| Crystal | Symmetry | Method | Stiffness coefficient c12 [GPa] |
|---|---|---|---|
| ordered Sc2Sn0.75Ge0.25Te0.5S0.5 | P3m1 | ML-r2SCAN | 43 |